Approximate values from a learned model for known or invented materials (not calculations)

non-crystalline Al0.51La0.24Sr0.17Nb0.08O1.495 | ML-r2SCAN with HSE06's shift (remark: a learned potential made the glass; this method failed a lab check) | predicted Tauc band gap: 4.98 eV
non-crystalline Si0.58C0.42 (2.199 g/cm3) | ML-r²SCAN (remark: a learned potential made the glass) | static k value: 13.5